Values estimated by a neural network for real and hypothetical materials

Calculations on Cl substituting for O in MgCO3 (space group R-3c, no. 167) (defect formation energy minimized over growth conditions) with ML-r2SCAN with HSE06 band edges (remark: further charges may be stable) yield a formation energy (EF = Eg/2) of 3.70 eV.

With ML-DFT-r2SCAN, we obtain for Ir3Pt12Ga (space group Im-3m) an estimated VBM–CBM gap of 0.00 eV.

With ML-r2SCAN with HSE06 band edges, we obtain for N substituting for O in Mg3TeO6 (space group R-3, no. 148) (remark: further charges may be stable) a (0/+1) charge transition level above the VBM of 1.40 eV.

Calculations on a Li-on-P antisite defect in Li7P3S11 (space group P-1, no. 2) (defect formation energy minimized over growth conditions) with ML-r2SCAN with HSE06 band edges (remark: further charges may be stable) yield a formation energy (EF = Eg/2) of 1.82 eV.